ML estimates for real and hypothetical materials.

ML-HSE06 run on Co5Cu3AgSe4S8 (#156) finished: predicted band gap = 0.00 eV
ML-HSE06 run on WRe3C2 (#194) finished: predicted band gap = 0.00 eV